Estimated by a model fitted to DFT

crystal  functional  remark  result
VFeSb (110)/rhombohedral BaTiO3 (11-20) interface  estimated r²SCAN+rVV10  -  work of separation per unit area 1.98 J/m2
RuAl (110) bonded to Ru-terminated RuSi (111)  estimated r²SCAN+rVV10  this method has passed no lab check, and failed one on pairs that react  interface separation energy 3.77 J/m2
R-3 Mo3Te4(10-11) on Pnma Nb2C(100)  estimated r²SCAN+rVV10  -  work of separation per unit area 2.32 J/m2
body-centered cubic W (111)/Cu2CdSiSe4 (010) interface  estimated r²SCAN+rVV10  this method failed a lab check: work of separation  work of separation per unit area 2.28 J/m2
Ir4Si5 (001)/AlGaN2 (010) [wurtzite (10-10)] interface  estimated r²SCAN+rVV10  this method failed a lab check: work of separation  work of separation per unit area 3.17 J/m2
SrPd5 (10-10)/RuAl (100) interface  estimated r²SCAN+rVV10  -  work of separation per unit area 4.23 J/m2
Hf3Al3C5 (0001)/MnF2 (101) interface  estimated r²SCAN+rVV10  this method failed a lab check: work of separation  work of separation per unit area 2.32 J/m2
Os (10-11)/Na3P (0001) interface  estimated r²SCAN+rVV10  this method failed a lab check: work of separation  work of separation per unit area 1.87 J/m2